Estimated by a model fitted to DFT

SrSn(010)/Au(111) interface / ML-predicted r2SCAN+rVV10 / ideal work of separation: 1.6 J/m2
Pm-3m Fe4N(111) on P63/mmc LiO(0001) / ML-predicted r2SCAN+rVV10 (remark: this method failed a lab check: work of separation) / ideal work of separation: 0.8 J/m2
PrHg(111)/Mo(110) interface / ML-predicted r2SCAN+rVV10 / ideal work of separation: 2.7 J/m2
Co2FeAl(110)/Er(10-10) interface / ML-predicted r2SCAN+rVV10 / ideal work of separation: 3.4 J/m2